Machine-learning estimates for possibly hypothetical materials (not simulated directly)

With ML-r2SCAN+rVV10 with HSE06 band edges, we obtain for the Zr-ended SrZrO3 (101) (orthorhombic perovskite type)–La (111) interface an n-SBH of 0.73 eV.
With ML-r2SCAN+rVV10 with HSE06 band edges, we obtain for the ZnO (11−20) (wurtzite type)–Na (110) interface an n-SBH of -0.41 eV.
With ML-r2SCAN+rVV10 with HSE06 band edges, we obtain for the HfO2 (001) (baddeleyite structure)–Co (0001) interface an n-SBH of 1.80 eV.
Calculations on Ag(111) on KTaO3(110) (cubic perovskite structure) with ML-r2SCAN+rVV10 with HSE06 band edges yield an n-SBH of -0.35 eV.
With ML-r2SCAN+rVV10 with HSE06 band edges, we obtain for CuAu(101) on Si3N4(0001) (α-silicon nitride structure) an n-SBH of 4.20 eV.
Calculations on the BaO (001) (rock salt type)–Fe (110) interface with ML-r2SCAN+rVV10 with HSE06 band edges yield an n-SBH of 0.68 eV.
With ML-r2SCAN+rVV10 with HSE06 band edges, we obtain for the Si2N2O (010) (sinoite type)–Re (0001) interface an n-SBH of 4.10 eV.
With ML-r2SCAN+rVV10 with HSE06 band edges, we obtain for the TiO2 (001) (brookite structure)–Cu (111) interface an n-SBH of 0.55 eV.
With ML-r2SCAN+rVV10 with HSE06 band edges, we obtain for the CaMoO4 (112) (scheelite type)–Ag (001) interface an n-SBH of 0.63 eV.
With ML-r2SCAN+rVV10 with HSE06 band edges, we obtain for the MgF2 (100) (rutile type)–Al3Sc (111) interface an n-SBH of 2.34 eV.
Calculations on the ZrO2 (110) (polar orthorhombic hafnia structure)–Fe (110) interface with ML-r2SCAN+rVV10 with HSE06 band edges yield an n-SBH of 1.83 eV.
Calculations on the LaGaO3 (100) (orthorhombic perovskite type)–Zr (0001) interface with ML-r2SCAN+rVV10 with HSE06 band edges yield an n-SBH of 1.30 eV.